crystal, symmetry, theory, plasma frequency [eV]
Co2Ni3, I4/mmm, ML-r2SCAN, 6.96